Estimated by a model fitted to DFT

ZnO, vanadium interstitial defect neighboring a Si substitutional on Zn by surrogate HSE06 -> association energy for (Si_Zn-vanadium_i)[3+] formed from Si_Zn[2+] + vanadium_i[+] (isolated defects minus complex) -1.02 eV